# Values estimated by a neural network for known or invented materials

- Mg₂TaN₃ (space group C2/m, No. 12), Al_Mg center: ML-r2SCAN with HSE06 band edges (remark: further charges may be stable) transition level above valence band (+1/0) 2.12 eV
- KAl₂Ga₂Sb₄P₃ (space group Pmm2, No. 25), V_Sb center: ML-r2SCAN+rVV10 with HSE06 band edges (remark: further charges may be stable) transition level above valence band (+1/0) 0.18 eV
- InGa₃N₄ (space group Cm, No. 8), Si_Ga center: ML-DD-RSH-CAM (remark: further charges may be stable) transition level above valence band (+1/0) 2.45 eV
- Lu₅GaS₉ (space group P1̄, No. 2), Hf_Lu center: ML-r2SCAN with HSE06 band edges (remark: further charges may be stable) transition level above valence band (+1/0) 2.46 eV
- alpha-CaSiN₂, S_N center: ML-DFT-HSE06 (remark: further charges may be stable) transition level above valence band (+1/0) 3.89 eV
- Pb₄ZrTi₃O₁₂ (space group I4mm, No. 107), Hᵢ center: ML-DFT-HSE06 (remark: further charges may be stable) transition level above valence band (+1/0) 2.96 eV
- Al₂CoTe₂Se₂ (space group R3̄m, No. 166), Se_Co center: ML-DFT-HSE06 (remark: further charges may be stable) transition level above valence band (+1/0) 0.46 eV
- Ca2ZrO4 (space group Pbam), Li on Ca's site: ML-DFT-HSE06 (remark: further charges may be stable) transition level above valence band (+1/0) 0.47 eV
- Li₂NiH₆ (space group Fm3̄m, No. 225), Niᵢ center: ML-DFT-HSE06 (remark: further charges may be stable) transition level above valence band (+1/0) 2.62 eV
- Sr₂ZnBiP (space group P2₁/m, No. 11), B_Sr center: ML-r2SCAN+rVV10 with HSE06 band edges (remark: further charges may be stable) transition level above valence band (+1/0) 0.34 eV
- InSiSe3 (space group P-31m), F on Se's site: ML-DFT-HSE06 (remark: further charges may be stable) transition level above valence band (+1/0) 1.59 eV
- Pb₂HfTiO₆ (space group P4mm, No. 99), Ti_Hf center: ML-DFT-HSE06 (remark: further charges may be stable) transition level above valence band (+1/0) 0.01 eV
- Ba6Gd2W3O18 (space group R-3), interstitial Gd: ML-DD-RSH-CAM (remark: further charges may be stable) transition level above valence band (+1/0) 4.97 eV
- Mg₂In₂Se₅ (space group P3̄m1, No. 164), Seᵢ center: ML-r2SCAN+rVV10 with HSE06 band edges (remark: further charges may be stable) transition level above valence band (+1/0) 0.64 eV
- LaCuO2 (space group R-3m), interstitial H: ML-r2SCAN with HSE06 band edges (remark: further charges may be stable) transition level above valence band (+1/0) 1.96 eV
- CuZn₂AlTe₄ (space group I4̄2m, No. 121), Si_Al center: ML-DFT-HSE06 (remark: further charges may be stable) transition level above valence band (+1/0) 1.43 eV
- K₂Sc₂Nb₂SnO₁₁ (space group P1̄, No. 2), N_O center: ML-DFT-HSE06 (remark: further charges may be stable) transition level above valence band (+1/0) 1.51 eV
- Sr₆CaZr(BO₃)₆ (space group R3̄, No. 148), La_Ca center: ML-DFT-HSE06 (remark: further charges may be stable) transition level above valence band (+1/0) 4.85 eV
- CaY₂O₄ (space group Fd3̄m, No. 227), Li_Ca center: ML-DFT-HSE06 (remark: further charges may be stable) transition level above valence band (+1/0) 0.55 eV
- RbSc₅S₈ (space group C2/m, No. 12), Sc_S center: ML-DD-RSH-CAM (remark: further charges may be stable) transition level above valence band (+1/0) 2.65 eV
- CdBeS₂ (space group Pna2₁, No. 33), S_Cd center: ML-DFT-HSE06 (remark: further charges may be stable) transition level above valence band (+1/0) 0.86 eV
- C₂₀H₁₀Cl₆O₂ (space group P1̄, No. 2), V_H center: ML-DFT-HSE06 (remark: further charges may be stable) transition level above valence band (+1/0) 1.46 eV
- SrBi6O4(PO4)4 (space group P-1), Mg on Sr's site: ML-r2SCAN with HSE06 band edges (remark: further charges may be stable) transition level above valence band (+1/0) 0.82 eV
- Ca4Mg5BeO10 (space group Cc), Er on Be's site: ML-r2SCAN with HSE06 band edges (remark: further charges may be stable; 4f levels left out) transition level above valence band (+1/0) 5.31 eV